BaSbO2Br in Cmcm, (001) surface
functional: ML-DFT-r2SCAN
ionization energy: 5.19 eV